Learned estimates of DFT results for materials that may not exist

crystal  space group  theory  vibrational free energy (1000 K) [meV/atom]
HfVO$_4$  P2/c, No. 13  ML-r2SCAN+U  -182
GdNi2PtN  R3m  ML-r2SCAN  -375